Machine-learning estimates, not calculations

We ran ML-r2SCAN+rVV10 on I4/mcm Ta2Si(112) on P42/mnm GeO2(101) (remark: this method failed a lab check: work of separation) and found that its work of separation W_sep is 3.28 J m⁻².

We ran ML-r2SCAN+rVV10 on I4/mmm Gd2BiO2(001) on P-1 CaGe2O5(010) (remark: this method failed a lab check: work of separation) and found that its work of separation W_sep is 2.22 J m⁻².

When P63/mmc C(0001) on Fm-3m ZrO2(110) is calculated with ML-r2SCAN+rVV10 (remark: this method failed a lab check: work of separation), the work of separation W_sep is 0.42 J m⁻².

When V2AlC(0001) on Na2Te(111) is calculated with ML-r2SCAN+rVV10 (remark: this method failed a lab check: work of separation), the work of separation W_sep is 1.16 J m⁻².